As discussed, the ML-estimated work function of Au$_{6}$Ba is 4.6 electronvolts.

As discussed, the ML-estimated work function of Mn$_{2}$Rb$_{6}$S$_{5}$ is 2.7 electronvolts.